Estimates, from a fitted model

# ML-estimated bulk modulus K [GPa]; ML-estimated total thermal conductivity [W/(m K)]; ML-estimated average atomic volume [Å³ per atom]; ML-estimated formation enthalpy [eV/atom]
Hg4Te3S, 48.4, 0.65, 31.0, -0.17
Cu0.89Pd1.11, 168, 105, 13.49, -0.11
SbPCr [Pnnm], 107, 5.9, 17.45, -0.21
Li2(H2NbS3)(NbS4)·H2S, 13.8, 2.05, 20.3, -0.76
FeClS, 29.7, 4.95, 19.43, -0.8
ZnH2S2, 22.2, 3.46, 17.25, -0.52
Sr2C3, 59, 4.76, 19.22, -0.17
K1.86Ca0.14Mn2O7, 24.7, 1.68, 16.00, -1.6
V2.31Ge1.69, 144, 4.50, 14.16, -0.39
MnSbPbO6 [P2_1/c], 118, 3.25, 12.68, -1.6
Ce3SiO8, 183, 6.2, 13.01, -3.6
YbNi, 76, 24.2, 18.94, -0.34
CdGa4O7, 134, 6.9, 12.83, -2.1
Mg0.1Pt0.9, 253, 55, 14.92, -0.21
CsGaC4N4, 12.0, 1.97, 22.5, 0.00
Gd0.97Y0.03, 38.0, 6.9, 33.1, -0.08